Task: estimate the ML-r2SCAN result for Al₇InSn₂₂Rh₅ (space group P-31m).
Answer: reflectivity at 450 nm 64.7 %

Q: What does ML-r2SCAN give for Ca₄RhW₃ (space group Pmm2)?
A: The reflectivity at 450 nm is 46.1 %.

Q: What does ML-r2SCAN give for Zr₂PtSn (space group P2₁/m)?
A: The reflectivity at 450 nm is 42.1 %.

Q: What does ML-r2SCAN give for SrMg₃In (space group P2₁/m)?
A: The reflectivity at 450 nm is 69.0 %.

Q: What does ML-r2SCAN give for Si₂GeZnGa₄ (space group Amm2)?
A: The reflectivity at 450 nm is 60.3 %.

Q: What does ML-r2SCAN give for Ti2Ru2Rh (space group I4/mmm)?
A: The reflectivity at 450 nm is 60.6 %.

Q: What does ML-r2SCAN give for Ba₂PtSi₃ (space group Fmmm)?
A: The reflectivity at 450 nm is 35.2 %.

Q: What does ML-r2SCAN give for Rh5Ga2Si (space group Pm)?
A: The reflectivity at 450 nm is 56.3 %.

Task: estimate the ML-r2SCAN result for BaRhPtGa₂ (space group P4/nmm).
Answer: reflectivity at 450 nm 52.2 %

Task: estimate the ML-r2SCAN result for Nb₆In₆Ga₃Fe₁₂Ir (space group R-3m).
Answer: reflectivity at 450 nm 51.8 %

Task: estimate the ML-r2SCAN result for PrMn₂B₆ (space group Immm).
Answer: reflectivity at 450 nm 45.2 %

Q: What does ML-r2SCAN give for Sr₂In₁₀PdPt₂Rh (space group Imm2)?
A: The reflectivity at 450 nm is 56.0 %.